# Surrogate-model predictions for possibly hypothetical materials

YAl2N3 (Cmc21) by ML-r2SCAN -> low-frequency dielectric constant 13
amorphous Si₀.₄₅Sn₀.₃₂Ga₀.₂₃O₁.₈₈₅ by ML-r2SCAN+rVV10 (remark: a learned potential made the glass) -> Young's modulus (Y) 82 GPa
PbTiₓGe₁₋ₓO₃ (x = 0.25)/LaₓBi₁₋ₓInO₃ (x = 0.5) grown on La₀.₅Bi₀.₅AlO₃(001) by an ML model of a dielectric-dependent hybrid + SOC (remark: this method failed a lab check) -> valence band discontinuity ΔE_v (positive if higher in PbTi₀.₂₅Ge₀.₇₅O₃) 0.0 eV
Ba2 Ga2 O5 (No. 46), (010) surface, from the bulk band edges by ML-HSE06 -> IP 6.1 eV
InAl4 (P-3m1) by ML-r2SCAN+rVV10 -> formation energy per atom 0.1 eV/atom
O1 Rb2 (No. 225), (331) surface, from the bulk band edges by ML-HSE06 -> IP 2.5 eV
B11 Si7 Zr2 (No. 38), (011) surface by ML-r2SCAN -> work function Φ 4.6 eV
Nb(110)/Ni₂Si(210) by ML-r2SCAN+rVV10 (remark: this method failed a lab check) -> separation work 4.4 J m-2